Please note that all values here are machine-learned estimates of the indicated method's results, not actual calculations or measurements. Some random noise has been added.

The dopant segregation energy (best interface site relative to the semiconductor interior, negative if the interface is preferred) obtained with ML-r2SCAN for a single Au interstitial sitting between the La film and the SiGe(001) surface (remark: an idealized interface) is about -4.07 eV.
If you need the segregation energy (negative when the best interface site is more stable than a site inside the semiconductor) for the Sn-on-Si substitution located at the Si(001)/amorphous ErLaO3 boundary (remark: an idealized interface; a learned potential made the glass), ML-r2SCAN gives about 0.34 eV.
Density functional theory with ML-r2SCAN puts the energy of segregation (dopant at the optimal interface site minus dopant in the semiconductor) for one W atom in an interstitial position at the interface between Mg and Si(001) (remark: an idealized interface) at -1.8 eV.
For an interface between LaGa2 and Si(001) containing Zn on a host lattice site (remark: an idealized interface), we find the ML-r2SCAN best-site segregation energy to be -1.8 eV.
For Ni2In3 (relaxed from COD 1538148) on Si(001) with substitutional P on the Si site at the interface (remark: an idealized interface), we find the ML-r2SCAN segregation energy to be about -0.88 eV.
In the ML-r2SCAN description of an interstitial O atom in the interfacial region of PdGe/Ge(111) (remark: an idealized interface), the bulk-to-interface segregation energy is about -0.6 eV.
As for an extra Ru atom between lattice sites at the Si(001) face beneath a layer of amorphous Al2O3 (remark: an idealized interface; a learned potential made the glass), the segregation energy per atom (most stable interface position minus a position inside the semiconductor) with ML-r2SCAN comes out at about -0.4 eV.
Within the ML-r2SCAN approximation, the energy of segregation (dopant at the optimal interface site minus dopant in the semiconductor) for TaRh3 (relaxed from COD 1537859) on Si(001) with one As atom in place of a host Si atom at the interface (remark: an idealized interface) takes the value about -1.0 eV.
